Machine-learning estimates, not calculations

Crystal, Symmetry, System, Theory, Result
4H-SiC, -, B on C's site next to F on C's site, ML-estimated HSE06, complex binding energy for total charge 0 1 eV
polar orthorhombic HfO2, -, F interstitial beside a N_O substitution, ML-HSE06, fixed-charge binding energy (q = +3) 1.86 eV
silicon, -, O_Si substitutional defect and Au at a site normally held by Si side by side, ML-predicted HSE06, binding energy (positive if they attract) (Au_Si(-1) + O_Si(0) → Au_Si–O_Si(-1)) 1.99 eV
monoclinic ZrO2, -, copper in an interstitial position adjacent to vanadium in an interstitial position, estimated HSE06, "Eb (neutral defects, isolated defects minus complex) 0.78 eV"
alpha-quartz SiO2, P3221, I at a site normally held by O directly beside Hf at a site normally held by Si, surrogate HSE06, binding energy (positive if they attract) (Hf_Si(-1) + I_O(0) + e⁻ → Hf_Si–I_O(-2)) 1.61 eV
2H-WS2, -, "Be_W substitution next to an extra, interstitial Ni atom", ML-predicted HSE06, binding energy (positive if they attract) (between neutral defects) 1.47 eV